{"compound": "Pd₄Pt₄Ag", "space_group": "I4/mmm", "method": "ML-r²SCAN", "enthalpy of formation [eV/atom]": -0.02}
{"compound": "Pd₅Ag₂Si₃", "space_group": "P1", "method": "ML-r²SCAN", "enthalpy of formation [eV/atom]": -0.43}
{"compound": "K₄AtBr₃", "space_group": "Cmmm", "method": "ML-r²SCAN+rVV10", "enthalpy of formation [eV/atom]": -1.84}
{"compound": "Zn₇In₂P₂Se₇", "space_group": "F222", "method": "ML-r²SCAN", "enthalpy of formation [eV/atom]": -0.71}